Estimates, from a fitted model

# ML-estimated volume per atom [Å³]; ML-estimated thermal conductivity [W/(cm K)]; ML-estimated fusion temperature [kelvin]
Sn0.9966Te0.7Se0.3, 30 0.0157 1030
Tl2SnSi3O9, 14.3 0.0194 1368
Sc2Se3, 24 0.0288 1813
K2ZnH4O4, 11.9 0.0221 704
Nb2N17, 14.5 0.0377 496
Na5Sr2AlP4O16, 12.3 0.0146 1430
Ca3SrTa2O9, 13.6 0.0220 2380
BaTm0.8Nd1.2PtO5, 14.5 0.0176 2226
K2ScGe2S2N3, 18.1 0.0341 1300
Sb8HLiN4O2, 19.3 0.0206 831
Li6CaH6N2Cl2O, 11.5 0.0222 819
CoH2Li2O6P2, 11.0 0.0225 908
Gd2La3Si4, 26 0.0228 1781
Zn7P6H4O24, 11.7 0.0212 1030
C2/m Nd2Ta2Cl2O7, 14.8 0.0200 1856
Na3PF8, 12.7 0.0152 720
Zn6Cd3Hg6Se13S2, 25 0.0073 1232
BH6NNa2, 10.5 0.0196 644
Zn2Ni3Sb, 13.8 0.354 1235
LiMn6P7O24, 11.7 0.0258 1308
Cmc2_1 CsGaH8C6N4, 12.6 0.0193 546
Y3Ir5B2, 15.6 0.128 2231
Li3FeF6, 10.2 0.0329 952
Mg3Al2Ge3O12, 9.9 0.0430 1897
Bi2Se0.99S0.01O5, 15.8 0.0112 1068
BaMnAs2, 26 0.0254 1478
Mg4IrNiSi2, 16.4 0.341 1351
Ba5Si5Sb, 32 0.0087 1428
V3K18C5Sn6I2O21, 21 0.0124 1049
Mg6Ta2B3N6F13, 12.3 0.0274 1370
Rb3Cr(OK)6, 22 0.0112 1007